ML-r²SCAN+rVV10 predicts that ScK2Br5 (Pnma, #62) has a predicted band gap of 3.5 eV.
ML-r²SCAN predicts that Nb3Pt3Ca (Pmmn, #59) has a predicted band gap of 0.0 eV.
ML-r²SCAN predicts that AgSO2AsF6 (P3m1, #156) has a predicted band gap of 3.0 eV.
ML-r²SCAN+rVV10 predicts that chlorine (P-4m2, #115) has a predicted band gap of 2.4 eV.
ML-r²SCAN+rVV10 gives La2NiC2 (I4/mmm, #139) a predicted band gap of 0.0 eV.
ML-r²SCAN+rVV10 predicts that Pt3CoTe8 (C2/m, #12) has a predicted band gap of 0.0 eV.
ML-LDA gives Be4Cu (I-4, #82) a predicted band gap of 0.0 eV.
ML-r²SCAN predicts that TaAg2RbO4 (I-42m, #121) has a predicted band gap of 1.5 eV.
ML-r²SCAN predicts that ZrSr2SiS6 (P2, #3) has a predicted band gap of 1.8 eV.
ML-r²SCAN gives GeTeO5 (C2/c) a predicted band gap of 2.4 eV.
ML-r²SCAN predicts that RbLiBeO2 (C2) has a predicted band gap of 4.6 eV.
ML-r²SCAN predicts that Sc2MnZnNiPo (P21/m) has a predicted band gap of 0.0 eV.
ML-r²SCAN gives Al3Ca3O16 (R-3m, #166) a predicted band gap of 0.0 eV.
ML-r²SCAN predicts that Ag3Sn5P6 (I-43m) has a predicted band gap of 0.6 eV.
ML-r²SCAN+U predicts that NiRbO3 (Pnma, #62) has a predicted band gap of 1.5 eV.
ML-r²SCAN predicts that Ge10Mo6W9 (P-4m2, #115) has a predicted band gap of 0.0 eV.
ML-r²SCAN predicts that CuNi2Ba2 (R-3m, #166) has a predicted band gap of 0.0 eV.
ML-r²SCAN predicts that V8MgHf3 (P3m1, #156) has a predicted band gap of 0.0 eV.
ML-r²SCAN gives Ag3Zn5Mg2Ba3 (P4/mmm, #123) a predicted band gap of 0.0 eV.
ML-r²SCAN+rVV10 predicts that Au2La3 (I4/mmm, #139) has a predicted band gap of 0.0 eV.
ML-r²SCAN gives Co2RhW (Pmmn, #59) a predicted band gap of 0.0 eV.
ML-r²SCAN predicts that AlScGd (Pnma, #62) has a predicted band gap of 0.0 eV.
ML-r²SCAN predicts that Sn8Cu3In3Ge4 (P4mm, #99) has a predicted band gap of 0.0 eV.
ML-r²SCAN gives Ag2ZnGa3 (C2/m) a predicted band gap of 0.0 eV.